All results below come from a machine-learned surrogate that estimates what the named method would give; none is a calculation or measurement. Some random noise has been added.

Within the surrogate r2SCAN meta-GGA approximation, the relaxed work of separation (impurity left on the energetically preferred surface) for an overlayer of Ag (001) on Ti-terminated Ti₅Si₃ (0001) with 0.67 ML of hydrogen at the buried interface (remark: not checked against measurements) takes the value 1.4 J m-2.
The predicted work of separation (relaxed separated slabs minus the joined interface, per unit area, with the impurity on its preferred side) for Cr (110) bonded to NbN (110) with an amount of silicon equivalent to 0.44 ML in between (remark: this method has passed no lab check, and failed one on pairs that react), using surrogate r2SCAN+rVV10, is about 3.0 J m-2.
Density functional theory with surrogate r2SCAN meta-GGA puts the segregation energy (best interface site versus semiconductor bulk, negative values favour pile-up) for the oxygen interstitial at the HfO₂/Si (100) interface (remark: an idealized interface; a learned potential made the glass) at about -1.1 eV.
If surrogate r2SCAN meta-GGA is used for substitutional indium at the junction of Ir₂Si and Ge (100) (remark: an idealized interface), the resulting segregation energy is about -1.1 eV.
At the surrogate HSE06 hybrid DFT level, the binding energy (positive if they attract) (between neutral defects) for Mo$_{i}$-Mo$_{i}$ in Si-I is about 0.91 eV.
For a film of Rh (111) on LiF (110) with an amount of oxygen equivalent to 1/2 ML at the interface (remark: this method failed a lab check: a work of adhesion's change between two substrates), the relaxed work of separation (cost per unit area of detaching the film, with the impurity on the more favourable face) at the surrogate r2SCAN+rVV10 level of theory is 0.4 J m-2.
[surrogate HSE06 hybrid DFT] The binding energy (positive if they attract) (between neutral defects) for the vacancy–Cd complex (V_O–Cd_Sn) in rutile tin dioxide is about 3.8 eV.
In the case of interstitial C next to interstitial Cu in wurtzite GaN (P63mc), the E_bind for neutral pair from neutral constituents (positive if bound) from surrogate HSE06 hybrid DFT is about 2.0 eV.
Based on surrogate r2SCAN+rVV10, the relaxed separation work (lower of the values for leaving the impurity on the film or on the substrate) for the Cd (0001)/B-terminated ZrB₂ (0001) boundary decorated with 1.3e15 chromium atoms per square centimetre (remark: this method has passed no lab check, and failed one on pairs that react) is estimated at 3.5 J m-2.
Result for the Ru_Si–Feᵢ center in diamond cubic silicon (#227), surrogate HSE06 hybrid DFT level, association energy (energy cost of separating the pair) for neutral defects: about 1.38 eV.
The surrogate HSE06 hybrid DFT data give the binding energy of the added interstitial for the cobalt interstitial added to a vacancy decorated with three In on adjacent substitutional sites in diamond-cubic Ge (remark: all defects neutral) as about 1.4 eV.
The predicted segregation energy per dopant atom for substitutional indium at the interface of HfO₂ on Ge (100) (remark: an idealized interface; a learned potential made the glass), using surrogate r2SCAN meta-GGA, is -0.9 eV.
At the surrogate r2SCAN meta-GGA level, the interface segregation energy for one titanium atom in an interstitial position at the buried interface of YAs-covered Si (100) (remark: an idealized interface) is about -0.8 eV.
